Approximate values from a learned model for real and hypothetical materials.

[ML-HSE06] rhombohedral KNdS2 (R-3m): ε∞ = 4.44